Estimates from a network trained on simulations (not simulated directly)

Calculations on monoclinic HgTaF7 (P21/m, monoclinic) with ML-GW (G0W0 from HSE06) yield an estimated Eg of 7.83 eV.

With ML-HSE06, we obtain for N11H12O5 (I422) an estimated Eg of 1.15 eV.

Calculations on orthorhombic Si2SeS3 (Cccm, orthorhombic) with ML-HSE06 yield an estimated Eg of 3.37 eV.

Calculations on Ba2MnCdSe5 (Cmc21) with ML-HSE06 yield an estimated Eg of 0.00 eV.

With ML-HSE06, we obtain for monoclinic Ag2CdSiTe4 (Pc, monoclinic) an estimated Eg of 1.60 eV.

With ML-HSE06, we obtain for rhombohedral Zr6Cu3SF11 (R32, rhombohedral) an estimated Eg of 0.90 eV.

Calculations on orthorhombic Ba2ScInTe5 (Cmc21, orthorhombic) with ML-HSE06 yield an estimated Eg of 1.43 eV.

Calculations on monoclinic LaNbSe4 (C2/m, monoclinic) with ML-HSE06 yield an estimated Eg of 0.13 eV.

With ML-HSE06, we obtain for orthorhombic EuCuPuSe3 (Cmcm, orthorhombic) an estimated Eg of 0.09 eV.

With ML-HSE06, we obtain for TeB2O6 (P42) an estimated Eg of 4.76 eV.

Calculations on Dy4SnSe7 (Pc) with ML-HSE06 (remark: 4f levels left out) yield an estimated Eg of 1.24 eV.

Calculations on monoclinic Na4Al3HSi3O14 (Cc, monoclinic) with ML-HSE06 yield an estimated Eg of 5.70 eV.